crystal; space group; theory; bulk modulus B [GPa]
ZrAsNiAl; F-43m; ML-DFT-r2SCAN; 136
CAu2Ga5; I4/mmm; ML-DFT-r2SCAN; 105